None of the values below was calculated or measured; each is a machine-learned estimate of what the named method would yield. Some random noise has been added.

The work of separation (relaxed separated slabs minus the joined interface, per unit area, with the impurity on its preferred side) that surrogate DFT-r2SCAN assigns to In(101) deposited over Si at a dose of 1.2e15 cm^-2 on tetragonal zirconia-type HfO2(101) (remark: not checked against measurements) is about 0.8 J m⁻².
Turning to substitutional Bi where Nb meets Ge(111) (remark: an idealized interface), the surrogate DFT-r2SCAN interface segregation energy amounts to -1.9 eV.
Using surrogate DFT-HSE06, we find that the binding energy (positive if they attract) (between neutral defects) for substitutional Fe paired with substitutional Sb (FeGe–SbGe) in α-Ge is 1.3 eV.
In this work, the interstitial detachment energy (cost of moving the added interstitial far from the cluster, all species neutral) for a single Au interstitial attached to the vacancy-dopant cluster In4V in diamond-cubic Ge (Fd-3m) at the surrogate DFT-HSE06 level is 2.4 eV.
For reference, the surrogate DFT-HSE06 interstitial trapping energy (energy before capture minus energy after, neutral charge states throughout) for the dopant-decorated vacancy P2V in diamond-cubic Ge (Fd3̄m, #227) with Al at an interstitial site attached is 5.39 eV.
Our surrogate DFT-HSE06 estimate of the binding energy E_b for neutral defects (positive if bound) for substitutional carbon on the oxygen site neighboring substitutional beryllium on the lanthanum site in hexagonal La2O3 (P-3m1, no. 164) is about 1.1 eV.
The surrogate r²SCAN+rVV10 work of separation (relaxed, with the impurity staying on whichever surface gives the lower energy) for Cu(001) bonded to TaN-terminated Ta2N(-12-11) with 6.9 atoms of H per square nanometre in between (remark: this method has passed no lab check, and failed one on pairs that react) is 2.24 J m⁻².
For an extra Hf atom between lattice sites added to the vacancy-centred S4V cluster in germanium, we find the surrogate DFT-HSE06 capture energy (drop in energy on adding one neutral interstitial to the neutral cluster) to be 2.8 eV.
Surrogate DFT-HSE06 predicts the binding energy E<sub>b</sub> for neutral pair from neutral constituents (> 0 is attractive) for N<sub>Ge</sub>–Sb<sub>Si</sub> in zincblende SiGe (an ordered alloy) to be 1.8 eV.
Checked the surrogate DFT-HSE06 interstitial trapping energy (energy before capture minus energy after, neutral charge states throughout) for a complex of one vacancy and one B on adjoining lattice sites in Si-I after capturing Li at an interstitial site and got about 2.2 eV.
The surrogate DFT-r2SCAN segregation energy (negative when the best interface site is more stable than a site inside the semiconductor) for Li at an interstitial site at the junction of CoSi (FeSi type) and Ge(111) (remark: an idealized interface) is 0.0 eV.
Question: For a Na_In-Y_In pair in CuAu-I ordered In0.5Ga0.5As (alloy in an ordered configuration), what is the binding energy Eb (neutral pair from neutral constituents, isolated defects minus complex) in surrogate DFT-HSE06? Answer: 0.3 eV.
Using surrogate DFT-HSE06, we find that the E_bind (neutral defects, positive means attraction) for the Mn_i-Ge_Sn associate in α-SnO (P4/nmm) is -0.5 eV.
